Output of a DFT surrogate

Compound & Method & Remark & φ_Bn [eV] \\
\hline
single-layer GaSe on a Ni (111) electrode & ML-r²SCAN+rVV10 with HSE06 band edges & this method failed a lab check & 0.86 \\
monolayer WS2 on WSi2(110) & ML-r²SCAN+rVV10 with HSE06 band edges & this method failed a lab check & 0.52 \\
monolayer ZrSe2 on TiC(100) & ML-r²SCAN+rVV10 with HSE06 band edges & this method failed a lab check & 0.25 \\
single-layer BiOBr on a Rh (110) electrode & ML-r²SCAN+rVV10 with HSE06 band edges & this method failed a lab check & -0.42 \\
single-layer WSSe (Se side down) on an AuAl₂ (111) electrode & ML-r²SCAN+rVV10 with HSE06 band edges & this method failed a lab check & 0.86 \\
single-layer SnSe₂ on a Pb (111) electrode & ML-r²SCAN+rVV10 with HSE06 band edges & this method failed a lab check & 0.05 \\
single-layer GaSe on a PtTe electrode & ML-r²SCAN+rVV10 with HSE06 band edges & this method failed a lab check & 1.36 \\
single-layer HfSe₂ on a 1T-TaS₂ electrode & ML-r²SCAN+rVV10 with HSE06 band edges & this method failed a lab check & 0.46 \\